# Machine-learning estimates

[ML-HSE06 + SOC] Zn0.5625Cd0.4375Se/GaAs0.0625P0.8125Sb0.125 on ZnSe(110) (remark: this method failed a lab check): hole barrier from the first layer into the second = -0.68 eV
[ML-r2SCAN+rVV10 with HSE06 band edges] Mo(110) on SrMoO4(112) (scheelite structure): electron barrier = 0.79 eV
[ML-DFT-r2SCAN] ScNb13N (space group P4/nbm), (111) surface: work function = 3.78 eV
[ML-DFT-r2SCAN] GeMoO4 (space group C2/m, #12), (100)-oriented surface: adsorption energy of H by r2SCAN = -0.38 eV
[ML-DFT-r2SCAN] largely disordered Hf3Sn/a-ZrO2, with 4.5 interfacial O atoms per nm² (remark: a learned potential made the glass; this method failed a lab check): effective work function = 3.56 eV
[ML-DFT-HSE06] Na4Ce2TeSeO12 (space group Imma): electronic permittivity = 3.64
[ML-r2SCAN with hybrid band edges] a-Zr0.7Tb0.3O1.13N0.48/GaN interface (remark: a learned potential made the glass; this method failed a lab check; 4f levels left out): electron barrier = 0.81 eV
[ML-DFT-r2SCAN] CaAl2Sn2 (space group P4/nmm, #129), V_Ca[0] defect, Ca-rich limit: defect formation energy = 1.96 eV
[ML-r2SCAN, from the Fermi surface] Zn3Ga2Fe6Co9Ge (space group P3m1, #156): mean plasma frequency = 4.84 eV
[ML-r2SCAN+rVV10 with HSE06 band edges] Y(0001)–Ta2O5(110) (B-type pentoxide type) interface: electron barrier = 0.57 eV
[ML-DFT-r2SCAN] Fe2CuSi (space group F-43m, #216), (331)-oriented surface: surface energy = 1.92 J/m2
[ML-r2SCAN+rVV10] MAX-phase Zr2InN(0001) on top of cubic BaS(100) (remark: this method failed a lab check): work of separation = 1.20 J/m²
[ML-r2SCAN, from the Fermi surface] LuCu4Ca (space group F-43m, #216): mean plasma frequency = 4.71 eV
[ML-r2SCAN+U and HSE06] La2ScCo15NiO34 (space group P-1, #2): electronic permittivity = 6.71
[ML-HSE06 + SOC] InxGa1−xAs (x = 0.375)–Al0.75Ga0.25As0.625Sb0.375 heterointerface, strained to GaAs (001) (remark: this method failed a lab check): electron barrier from the first layer into the second = 0.51 eV
[ML-HSEsol] strontium scandate (space group Cmcm, #63): predicted band gap = 4.47 eV
[ML-DFT-r2SCAN] Ca6Mg3Ag20Pd4Au (space group P4/mmm, #123): plasma frequency = 4.80 eV
[ML-r2SCAN+rVV10 with HSE06 band edges] B1 NdTe(100) contact to rhombohedral Cs2O(0001) (remark: this method failed a lab check; 4f levels left out): electron barrier = 1.67 eV
[ML-r2SCAN+U] Li3Mn2SnF9 (space group P-3c1, #165): mean electron mass = 1.40 m_e
[ML-r2SCAN+rVV10] bilayer Ti2BiTe2 (remark: this method failed a lab check): work of separation = 0.376 J/m²
[ML-HSE06 + SOC] Ge1−xSnx (x = 0.03125)–Al0.3125Ga0.6875As0.8125Sb0.1875 heterointerface, strained to Si0.25Ge0.75 (001) (remark: this method failed a lab check): hole barrier from the first layer into the second = 0.54 eV
[ML-DFT-r2SCAN] Zr2Zn9Ga3 (space group P-3m1), (0001) surface: surface energy = 0.97 J/m2
[ML-DFT-HSE06] Tl3PbTaO5 (space group Cm): static permittivity = 43.2
[ML-RPBE] Ni3In2Sn (space group Pmma, #51), (010)-oriented surface: adsorption energy of H by RPBE = -0.56 eV